Surrogate-model predictions

ZrO2, O-site S with an adjacent O vacancy in the +2 charge state, tetragonal by ML-r2SCAN => activation energy for migration 1.58 eV
HfO2, Cr_int [+6], polar orthorhombic by surrogate r2SCAN => migration barrier 2.34 eV
4H-SiC, Mg_C-Cr_i pair by ML-estimated HSE06 (remark: shallow levels aren't counted) => E(+2/+1) − E_VBM 0.61 eV
beta-Ga2O3 (C2/m), C at an O site next to N in place of one O atom by estimated HSE06 (remark: shallow levels aren't counted) => thermodynamic +1/-1 level above the valence band 3.03 eV
α-GaN, zinc atom occupying a gallium site paired with an extra, interstitial chlorine atom by ML-HSE06 => binding energy (attraction positive) for Zn_Ga(-1) + Cl_i(+1) → Zn_Ga–Cl_i(0) 1.09 eV
α-Al2O3, nearest-neighbor pair of a Na_i interstitial and C substituting for Al by ML-HSE06 (remark: shallow levels aren't counted) => -2/-3 transition level relative to the CBM (downward) 1.27 eV
α-quartz SiO2, N on O's site next to Te on O's site by surrogate HSE06 (remark: shallow levels aren't counted) => location of ε(+1/0) above the valence band edge 3.2 eV